ML estimates for known or invented materials.

Crystal; Space group; Case; Method; Remark; Result
cubic IrNi; Pm-3m; -; ML-r2SCAN meta-GGA; -; formation energy per atom 0.09 eV/atom
monolayer SnS2 contacted by Rh(110); -; -; ML-r²SCAN+rVV10; -; Wad (unrelaxed) 5.01 J m-2
rhombohedral Zn5Si3; R-3m; -; ML-r2SCAN meta-GGA; -; bulk modulus B 81 GPa
tetragonal cadmium orthophosphate (Cd3(PO4)2); P4/mmm; -; ML-r²SCAN+U; without LO-TO splitting; top zone-centre optical mode 1116 1/cm
amorphous ZnO-SnO2-SiO2-Ga2O3 (36.5 mol% SnO2, 21.9 mol% SiO2 and 4.2 mol% Ga2O3, balance ZnO); -; -; ML-r2SCAN meta-GGA; a learned potential made the glass; ε(0) 11.5
alpha-LiAlSi2O6; -; scandium atom occupying a lithium lattice site, optimal growth conditions for forming the defect; ML-r²SCAN with HSE06 band edges; further charges may be stable; midgap formation energy 0.16 eV
triclinic Si13H14Nb2O3S; P-1; -; ML-r²SCAN+rVV10; -; estimated band gap 1.51 eV
NbSn2 on AlAs(110); -; -; ML-r²SCAN with HSE06 band edges; this method failed a lab check; electron barrier height 0.97 eV
orthorhombic Al12Ni2IrOs9; Pma2; -; ML-r2SCAN meta-GGA; -; bulk modulus B 236 GPa
orthorhombic gallium orthotantalate (GaTaO4); Imm2; -; ML-DD-r²SCANH with spin-orbit coupling; -; estimated band gap 5.49 eV
trigonal Ni3PdPt16S20; P3; -; ML-r2SCAN meta-GGA; -; modulus of elasticity in shear 48.6 GPa
tetragonal Cs2AuBi; P42/m; gold monovacancy; ML-HSE06 hybrid DFT; further charges may be stable; (+1/0) defect level above the top of the valence band 0.45 eV